crystal  symmetry  functional  remark  result
C$_{15}$H$_{15}$MnN$_{4}$O$_{5}$  No. 2  ML-r2SCAN+rVV10  -  enthalpy of formation -0.31 eV per atom
amorphous Ge$_{21}$Sb$_{21}$Te$_{36}$Se$_{22}$  -  ML-r2SCAN+rVV10  a learned potential made the glass  ΔE$_{f}$ -0.04 eV per atom
amorphous 71.8HfO$_{2}$·20.5Al$_{2}$O$_{3}$·7.7Na$_{2}$O  -  ML-r2SCAN+rVV10  a learned potential made the glass  mass density (ρ) 7.16 g/cm3
amorphous Sc0.8B0.2O0.6N0.6 on GaN  -  ML-r2SCAN with hybrid band edges  a learned potential made the glass; this method failed a lab check  conduction band lineup (Sc$_{0.8}$B$_{0.2}$O$_{0.6}$N$_{0.6}$ measured from GaN) 1.13 eV
ordered Ba$_{0.75}$Sr$_{0.25}$Cu$_{2}$F$_{6}$  No. 182  ML-DFT (r2SCAN)  -  electron effective mass m* 26.4 m_e
LiNiTe$_{2}$O$_{8}$  No. 1  ML-r2SCAN+U  -  mean linear CTE at room temperature 9.2 ppm/°C
CaMnO$_{3}$(010)/YNi$_{2}$(100) stack, lattice match 4  -  ML-r2SCAN+rVV10  this method failed a lab check  work of separation W$_{sep}$ 5.11 J m⁻²
amorphous Ta53Hf41Mg6 oxide  -  ML-r2SCAN+rVV10  a learned potential made the glass  mass density (ρ) 8.25 g/cm3